## CaLaZnGaSn (P4/mmm)
ML-r2SCAN results
plasma frequency: 4.52 eV

## RuIr2Mg2Y4Li (Imm2, orthorhombic)
ML-r2SCAN results
plasma frequency: 3.04 eV

## SnPt3 (Pm-3m, cubic)
ML-r2SCAN results
plasma frequency: 2.01 eV

## Al2NiHo (Cmcm, orthorhombic)
ML-r2SCAN results
plasma frequency: 3.98 eV

## Os5Re3Nb3 (C2/m, monoclinic)
ML-r2SCAN results
plasma frequency: 4.34 eV

## V2O2Se (I4/mmm, tetragonal)
ML-r2SCAN results
plasma frequency: 2.24 eV

## CuPaMgHf4As2N2 (Pm, monoclinic)
ML-r2SCAN results
plasma frequency: 2.35 eV

## Ir2Ga4Mn12Ta9Ba3 (P4/mbm, tetragonal)
ML-r2SCAN results
plasma frequency: 1.82 eV

## Dy6FeTe2 (P-62m)
ML-r2SCAN+rVV10 results
plasma frequency: 1.84 eV

## Ir2AsP (P21/c, monoclinic)
ML-r2SCAN results
plasma frequency: 2.74 eV

## Ti4LaSe8 (R-3m, rhombohedral)
ML-r2SCAN+rVV10 results
plasma frequency: 2.00 eV

## Au6Rh9Pt3Pd2Fe4 (P2/c, monoclinic)
ML-r2SCAN results
plasma frequency: 3.96 eV

## Co3Ga15Zn2Y8La24 (Imm2, orthorhombic)
ML-r2SCAN results
plasma frequency: 1.34 eV

## Ga4ZnCo5 (P4/mmm, tetragonal)
ML-r2SCAN results
plasma frequency: 3.52 eV

## Sr4RhFe (C2/c)
ML-r2SCAN, from the Fermi surface results
mean plasma frequency: 1.80 eV

## V2MnSe4S2 (Cm, monoclinic)
ML-r2SCAN results
plasma energy in r2SCAN: 1.07 eV

## RuMoZr2 (P4/mmm, tetragonal)
ML-r2SCAN, from the Fermi surface results
mean plasma frequency: 6.22 eV

## MgHfRuRh (F-43m)
ML-r2SCAN results
plasma frequency: 5.64 eV

## Nb2Ti5Zr (Fmm2, orthorhombic)
ML-r2SCAN results
plasma frequency: 3.15 eV

## Pd2PtAs (Pnma)
ML-r2SCAN results
plasma frequency: 3.45 eV

## W4Os5Fe2CrAl4 (Cmm2, orthorhombic)
ML-r2SCAN results
plasma frequency: 2.63 eV

## CrTi2Sc5As6N2 (P4mm, tetragonal)
ML-r2SCAN results
plasma frequency: 2.44 eV

## Au8In5V3Sc2 (P-3m1, trigonal)
ML-r2SCAN results
plasma frequency: 2.77 eV

## FeTaP2F3 (I4mm, tetragonal)
ML-r2SCAN results
plasma frequency: 3.15 eV